amorphous Zr0.46Si0.32Mg0.12Ta0.1O1.93
functional: ML-r2SCAN+rVV10
remark: a learned potential made the glass
density: 4.54 g/cm³

amorphous Ni46Nb39Hf15 oxide
functional: ML-r2SCAN+rVV10
remark: a learned potential made the glass
density: 5.83 g/cm³

amorphous Se69Y31 oxide
functional: ML-r2SCAN+rVV10
remark: a learned potential made the glass
density: 4.39 g/cm³

amorphous Ga30Se42Te28
functional: ML-r2SCAN+rVV10
remark: a learned potential made the glass
density: 4.99 g/cm³

amorphous B6Co72Mo3P19
functional: ML-DFT (r2SCAN)
remark: a learned potential made the glass
density: 8.05 g/cm³

amorphous Si76Hf18Ba6 oxynitride with 34% N
functional: ML-r2SCAN+rVV10
remark: a learned potential made the glass
density: 4.07 g/cm³

amorphous Ti0.9B0.1
functional: ML-DFT (r2SCAN)
remark: a learned potential made the glass
density: 4.58 g/cm³

amorphous La0.54Si0.46O1.73
functional: ML-r2SCAN+rVV10
remark: a learned potential made the glass
density: 4.84 g/cm³

amorphous Al0.82Ge0.13Nb0.05O1.615
functional: ML-r2SCAN+rVV10
remark: a learned potential made the glass
density: 3.57 g/cm³

amorphous Nb0.52P0.26Zr0.12Si0.1OxNy (N/(N+O) = 0.19)
functional: ML-r2SCAN+rVV10
remark: a learned potential made the glass
density: 4.11 g/cm³

amorphous Al43Sb33Se5Te19
functional: ML-r2SCAN+rVV10
remark: a learned potential made the glass
density: 4.85 g/cm³

amorphous B5Co10Ni73Sr12
functional: ML-DFT (r2SCAN)
remark: a learned potential made the glass
density: 7.37 g/cm³

amorphous Sn67Ga28B5 oxide
functional: ML-r2SCAN+rVV10
remark: a learned potential made the glass
density: 6.16 g/cm³

amorphous Sb8Te84Se8
functional: ML-r2SCAN+rVV10
remark: a learned potential made the glass
density: 5.73 g/cm³

amorphous Ge7Si31Sn4Te58
functional: ML-r2SCAN+rVV10
remark: a learned potential made the glass
density: 4.52 g/cm³

amorphous Sn0.74Te0.17Mg0.09O1.91
functional: ML-r2SCAN+rVV10
remark: a learned potential made the glass
density: 6.13 g/cm³

amorphous Cu64Nb36 oxide
functional: ML-r2SCAN+rVV10
remark: a learned potential made the glass
density: 5.19 g/cm³

amorphous Mo9N25Ni66
functional: ML-DFT (r2SCAN)
remark: a learned potential made the glass
density: 7.98 g/cm³

amorphous As39Ge11Se50
functional: ML-r2SCAN+rVV10
remark: a learned potential made the glass
density: 4.39 g/cm³

amorphous Ta75Cu14Hf11 oxynitride with 71% N
functional: ML-r2SCAN+rVV10
remark: a learned potential made the glass
density: 9.29 g/cm³

amorphous Si34Se42Ge24
functional: ML-r2SCAN+rVV10
remark: a learned potential made the glass
density: 3.82 g/cm³

amorphous Ta0.73La0.27O2.23
functional: ML-r2SCAN+rVV10
remark: a learned potential made the glass
density: 7.42 g/cm³

amorphous B7Mn49Si44
functional: ML-DFT (r2SCAN)
remark: a learned potential made the glass
density: 5.31 g/cm³

amorphous Ti41Zr38Si21
functional: ML-DFT (r2SCAN)
remark: a learned potential made the glass
density: 5.33 g/cm³